The following values are all machine-learning estimates of the named functional's results, rather than calculations or measurements. Some random noise has been added.

Within ML-predicted r2SCAN, the segregation energy for a single Ge atom replacing Si at the interface between BeAu and Si(001) (remark: an idealized interface) comes to 0.10 eV.
Our ML-predicted r2SCAN estimate of the best-site segregation energy (interface minus semiconductor interior) for a substitutional P atom at the junction of RhSi and Ge(001) (remark: an idealized interface) is -1.44 eV.
Turning to ZrSi2 on Si(110) with the Fe_i defect at the interface (remark: an idealized interface), the ML-predicted r2SCAN segregation energy (dopant energy at the best interface site minus that inside the semiconductor) amounts to -2.2 eV.
If ML-predicted r2SCAN+rVV10 is used for an interface holding 8.1e14 atoms/cm² of F between TiN(001) and La-ended X1 oxyorthosilicate-type La2SiO5(010) (remark: this method failed a lab check: a work of adhesion's change between two substrates), the resulting separation energy per unit area (after relaxation, impurity kept on the side that minimizes the energy) is 1.79 J/m².
Property: binding energy (separated minus paired, all defects neutral); system: SiGe, ordered as zinc blende (the real alloy is random) with an interstitial Cu atom sitting right next to interstitial F; ML-predicted HSE06 value: 0.8 eV.
